Tm$_{2}$O$_{2}$SiN$_{2}$ (P-3m1, No. 164) by ML-DFT-r2SCAN → lattice contribution to the thermal conductivity at 300 K (directional average, single isotope per element, r2SCAN + BTE) 12 W m-1 K-1
BiRhS (P213), F on S's site by ML-r²SCAN with HSE06 band edges (remark: further charges may be stable) → donor level (+1/0) above E$_{v}$ 0.9 eV
InAsP (93.75% P)/GaSb heterostructure on a (001) InAs substrate by ML-HSE06+SOC (remark: this method failed a lab check) → barrier height for holes going from InAs$_{0.0625}$P$_{0.9375}$ to GaSb -0.8 eV
Cr$_{3}$Se$_{4}$ homobilayer by ML-r²SCAN+rVV10 (remark: this method failed a lab check) → ideal work of separation 0.37 J m-2
Be (0001) (P6$_{3}$/mmc) grown on Ba$_{2}$ZnAs$_{2}$ (010) (Ibam) by ML-r²SCAN+rVV10 (remark: this method failed a lab check) → work of separation W$_{sep}$ 1.0 J m-2
Cu$_{2}$Ti$_{2}$B$_{3}$ (Cmcm, No. 63) by ML-DFT-PBEsol → bulk modulus B 214 GPa
C$_{11}$H$_{13}$BrO$_{2}$Cr (Cc, No. 9) by ML-r²SCAN+rVV10 → average electron effective mass 12 m_e
Co$_{3}$Ca$_{2}$Si (P6$_{3}$/mmc, No. 194) by ML-DFT-r2SCAN → ω$_{p}$ 2.4 eV
Sn$_{3}$PdCo$_{2}$Sc$_{3}$ (P-62m, No. 189) by ML-DFT-r2SCAN → formation energy from the elements -0.6 eV atom⁻¹
RbNa2VO4 (I-42m), (101) surface, from the bulk band edges by ML-DFT-HSE06 → ionisation energy 5.6 eV
1L-BiOCl supported on Ni (100) by ML-r²SCAN+rVV10 with HSE06 band edges (remark: this method failed a lab check) → n-type barrier height -0.3 eV
Pd$_{2}$CsS$_{3}$ (R-3m, No. 166) by ML-r²SCAN+rVV10 → effective hole mass 3.0 m_e